Estimates for ideal, clean interfaces

At the estimated r2SCAN+rVV10 level, CoSi(111) (P213)/TiO2(101) (I41/amd) (remark: this method failed a lab check: work of separation) shows a work per unit area to separate the interface into two free surfaces of 1.34 J m-2.
At the estimated r2SCAN+rVV10 level, P4/mmm NbRu(111) on Im-3m W(110) shows a work per unit area to separate the interface into two free surfaces of 5.27 J m-2.
At the estimated r2SCAN+rVV10 level, Ta2Te3(20-1) (C2/m)/HoRh(100) (Pm-3m) shows a work per unit area to separate the interface into two free surfaces of 1.72 J m-2.
According to estimated r2SCAN+rVV10, SrPd5(0001) (P6/mmm)/Ag3Sn(100) (Pmmn) has a work per unit area to separate the interface into two free surfaces of 2.99 J m-2.